# Machine-learning estimates for real and hypothetical materials (not first-principles results)

| Crystal | Symmetry | System | Method | Remark | Result |
|---|---|---|---|---|---|
| AlGeS (2L) | - | - | ML-r2SCAN+rVV10 | this method failed a lab check | work of adhesion 0.25 J m⁻² |
| orthorhombic PbTi₁₁N₁₁ | No. 44 | (010) surface plane | ML-RPBE | - | CO adsorption energy (RPBE) -0.6 eV |